# Neural-network predictions

orthorhombic Ca2Sn2Zn in Immm, #71, (1 1 2) facet
functional: ML-r2SCAN
E_vac − EF: 3.71 eV

YRh3Zr in Pm-3m, (211) surface
functional: ML-r²SCAN+rVV10
E_vac − EF: 3.69 eV

tetragonal CeTl2AlGe in P4/nmm, #129, (0 0 1) facet
functional: ML-r2SCAN
E_vac − EF: 3.61 eV

trigonal MgCdCoGePb in P3m1, #156, (0001) facet
functional: ML-r2SCAN
E_vac − EF: 4.03 eV